Formula & Method & Remark & Electron barrier [eV] \\
\hline
GeO$_2$(10$\bar{1}$0) (P3$_1$21) covered by Au(100) (Fm$\bar{3}$m) & ML-r2SCAN+rVV10 with HSE06 band edges & this method failed a lab check & 2.44 \\
ScNiBi(110) (F$\bar{4}$3m) covered by Cr$_2$AlC(0001) (P6$_3$/mmc) & ML-r2SCAN+rVV10 with HSE06 band edges & this method failed a lab check & 0.15 \\